Estimated by a model fitted to DFT

compound; theory; remark; ideal work of separation (W_sep) [J/m^2]
P-31c Ti6O(10-10) on R-3m Ba3Nb2O8(0001); ML-estimated r2SCAN+rVV10; this method failed a lab check: work of separation; 1.47